1. CuNiSe3 (P-62m): ML-r²SCAN magnetic moment 0.001 Bohr magnetons per atom
2. NiO3Pt (R-3): ML-r2SCAN+U elastic stiffness C12 168 GPa